1. Ta2MoOs (space group P21/m): ML-r2SCAN meta-GGA plasma frequency 4.26 eV